Task: estimate the ML-r2SCAN+rVV10 result for C9H7ClO2 (P2_1/c).
Answer: modulus of rigidity (G) 5.7 GPa